Estimates, from a fitted model

Each compound, then its ML-estimated fundamental gap [eV]
BaLuO2(NO3): 4.0
Bi1.8Sb0.2YO4Cl: 2.4
KTl0.7Na0.3ZrSe3: 1.5
Cu3SbS3.9O0.1 [#121]: 0.9
ZnTe0.95Se0.05: 2.2
YHf4Na5O12 [P21/c]: 5.1
Ca3Ti1.88Zr0.12O7: 3.5
Hg0.8Ba0.2Se: 1.2
Na0.93Li0.07NiO2: 0.73
Al4B14O33Sr6: 5.6
Fe2.7Co0.3Ta2O8 [#88]: 2.1
Rb2NaFeCl6: 2.2
Rb2Pb0.97Ba0.03O2: 2.5
LiGaHg2O4: 2.8
Ba3SnSb2S8 [#62]: 1.7
ScTl0.5Rb0.5Se2: 1.4